Approximate values from a learned model for real and hypothetical materials (not simulated directly):

Na (110) deposited on ZrO2 (111) (baddeleyite type) | ML-r2SCAN+rVV10 (remark: this method failed a lab check) | work of separation W_sep: 0.59 J/m2
Co (0001) deposited on rock salt-type HfN (001) | ML-r2SCAN+rVV10 (remark: this method failed a lab check) | work of separation W_sep: 3.38 J/m2
Na (110) deposited on rock salt-type ScN (001) | ML-r2SCAN+rVV10 (remark: this method failed a lab check) | work of separation W_sep: 0.55 J/m2
Ta (110) deposited on TiO2-terminated cubic perovskite-type SrTiO3 (001) | ML-r2SCAN+rVV10 (remark: this method failed a lab check) | work of separation W_sep: 2.80 J/m2